Estimates, from a fitted model

# ML-estimated band gap [electron-volts]; ML-estimated Debye temperature Θ_D [K]; ML-estimated thermal conductivity [W/(cm K)]
TlAlS2: 2.74 200 0.0105
Al0.1In0.9As: 0.62 250 0.078
La0.05Nd0.95Br3: 4.44 173 0.0059
RbSmAs4O12: 4.46 352 0.0256
Cs2Ti0.98Hf0.02Ag2S4: 2.44 195 0.0064
BaW2V2O11: 1.76 339 0.0157
Na0.3Li2.7AlP2: 2.53 530 0.0331
HBiS: 1.09 165 0.0148
Br6Cs4Sn: 3.64 110 0.00293
Tb0.9La0.1BiS2O9: 4.21 344 0.0149
Ca3Sb0.9P0.1N [Pm-3m]: 1.27 411 0.0292
AgZn2.7Hg0.3GaS5: 2.59 285 0.0131
BeSiP2: 2.02 657 0.65
Ba2PdBr6: 2.04 149 0.0071
K2Sn2Pd: 0.84 172 0.0112
SrHo2S4: 2.96 285 0.0197
KCu0.99Tl0.01SnSe3: 1.20 178 0.0069
Ga2Se1.88S0.12O7: 4.68 309 0.0218
H22C22Se2N2O2: 2.42 246 0.0232
TlInTe2O6: 3.55 230 0.0114
Pd0.1Sn0.9B2O3F2: 4.62 457 0.065
Cd0.2Ga0.18Sb0.8Se0.82: 1.08 189 0.0068
La3CdAlS7: 2.98 275 0.0093
Bi3S2NO11: 3.61 263 0.0104
MgHg4O5: 2.32 182 0.0261
HoCr0.62Ga0.38O3: 3.29 498 0.0299
Cs0.99Rb0.01YbZnS3: 2.68 204 0.0131
YbCdSbO [R3m]: 0.94 198 0.0174
PrBaAsS: 1.29 259 0.0170
Ga1.3Sb0.7Te0.15: 0.55 230 0.094
Ba1.3La0.33Sn0.67Sb3.7Se8: 0.98 181 0.00449
ScSb0.99As0.01O4: 4.30 608 0.250